formula & space group & theory & estimated band gap [eV] \\
\hline
CdCoBr$_2$Cl$_2$ & P2, no. 3 & ML-HSE06 hybrid DFT & 3.9 \\